Predictions of a model fitted to DFT (not first-principles results).

ML-r2SCAN+rVV10 with HSE06 band edges gives magnesium (0001) bonded to lithium chloride (110) an n-type Schottky barrier height of 3.3 eV.
ML-r2SCAN+rVV10 with HSE06 band edges predicts that osmium (0001) bonded to potassium magnesium fluoride (110) has an n-type Schottky barrier height of 3.7 eV.
ML-r2SCAN+rVV10 with HSE06 band edges predicts that CuPd (110) bonded to Zr-terminated calcium zirconate (010) has an n-type Schottky barrier height of 2.7 eV.
ML-r2SCAN+rVV10 with HSE06 band edges gives ruthenium aluminide (110) bonded to tin dioxide (100) an n-type Schottky barrier height of -0.4 eV.
ML-r2SCAN+rVV10 with HSE06 band edges predicts that barium (110) bonded to magnesium aluminate (001) has an n-type Schottky barrier height of 1.5 eV.
ML-r2SCAN+rVV10 with HSE06 band edges gives rhenium (0001) bonded to yttrium disilicate (110) an n-type Schottky barrier height of 2.3 eV.
ML-r2SCAN+rVV10 with HSE06 band edges gives ruthenium (0001) bonded to calcium tungstate (112) an n-type Schottky barrier height of 1.5 eV.
ML-r2SCAN+rVV10 with HSE06 band edges predicts that molybdenum (110) bonded to tetragonal zirconia-structured zirconia (001) has an n-type Schottky barrier height of 1.3 eV.